Wherever a method is named below, the value is a machine-learned estimate of what it would give, not a calculation or measurement. Some random noise has been added.

Estimated segregation energy (dopant energy at the best interface site minus that inside the semiconductor) for Mo3Ge on Ge(110) with substitutional Zn at the interface (remark: an idealized interface) (estimated r2SCAN): -1.3 eV.
This section concerns the Ru_i defect at the interface between amorphous Nb2O5 and Si(001) (remark: an idealized interface; a learned potential made the glass), whose segregation energy (energy change on moving the dopant from inside the semiconductor to its most stable interface site) in estimated r2SCAN is -1.2 eV.
This section concerns one Te atom in place of a host Ge atom at the junction of V and Ge(001) (remark: an idealized interface), whose interfacial segregation energy (energy at the preferred interface site, taking the semiconductor interior as zero) in estimated r2SCAN is -2.73 eV.
The table lists the estimated r2SCAN segregation energy (best interface site versus semiconductor bulk, negative values favour pile-up) for a single F interstitial located at the Si(001)/amorphous Sc0.8Y0.2O1.5 boundary (remark: an idealized interface; a learned potential made the glass) as -3.3 eV.
The segregation energy for one Te atom in place of a host Si atom at the plane of contact between YNi (relaxed from COD 2106095) and Si(001) (remark: an idealized interface), according to estimated r2SCAN, is -2.0 eV.
For substitutional B at the amorphous Y2O3/Si(001) interface (remark: an idealized interface; a learned potential made the glass), estimated r2SCAN gives the segregation energy per atom (most stable interface position minus a position inside the semiconductor) as -0.65 eV.
Method: estimated r2SCAN; property: interfacial segregation energy; structure: a single Ag interstitial at the buried interface of IrGe-covered Ge(110) (remark: an idealized interface); value: about -2.29 eV.
Modelling WB on Si(001) with P at a site normally held by Si at the interface (remark: an idealized interface) with estimated r2SCAN, one finds that the interfacial segregation energy (energy at the preferred interface site, taking the semiconductor interior as zero) is -0.9 eV.
For an interface between NiSi (MnP type) and SiGe(001) containing a single Fe interstitial (remark: an idealized interface), the interfacial segregation energy (energy at the preferred interface site, taking the semiconductor interior as zero) expected from estimated r2SCAN is about -2.1 eV.
Estimated r2SCAN dopant segregation energy (best interface site relative to the semiconductor interior, negative if the interface is preferred) for Mo at an interstitial site at the RhGe/Si(001) interface (remark: an idealized interface): about -3.1 eV.
The estimated r2SCAN number for the best-site segregation energy of the V5Si3 (relaxed from COD 1539602)/SiGe(001) interface with one C atom in an interstitial position (remark: an idealized interface) is about -3.1 eV.
If estimated r2SCAN is used for the Bi-on-Si substitution at the junction of K and Si(111) (remark: an idealized interface), the resulting interface segregation energy is -1.9 eV.
The table lists the estimated r2SCAN segregation energy (energy change on moving the dopant from inside the semiconductor to its most stable interface site) for an interstitial N atom at an interface site in the Gd3Si5 (AlB2 type with ordered vacancies)/Si(110) stack (remark: an idealized interface) as -3.2 eV.
